These calculated values have been blurred a little, so none is exact

At the approximate r²SCAN level, S migration by the vacancy mechanism in Si3N4 (P63/m) (β-phase, on N's site, paired with a vacancy of N, charge +2) shows an Em (3D) of 5.46 eV.